Surrogate-model predictions

| crystal | space group | case | functional | remark | result |
|---|---|---|---|---|---|
| diamond-cubic Ge | Fd-3m | Sn on Ge's site next to Te on Ge's site | estimated HSE06 | - | binding energy (positive if they attract) (between neutral defects) 0.06 eV |
| wurtzite GaN | P63mc | C on Ga's site next to Ca on Ga's site | estimated HSE06 | - | charge-neutral pair binding energy 3.88 eV |
| MgO | Fm-3m | Be on the Mg site next to Cl at an O site | ML-HSE06 | - | complex binding energy with E_F at the conduction band's bottom 1.75 eV |
| zinc-blende InP | - | Nb at a site normally held by In in the first coordination shell of the Zn_In substitutional defect | ML-estimated HSE06 | shallow levels aren't counted | transition level above valence band (+1/0) 1.04 eV |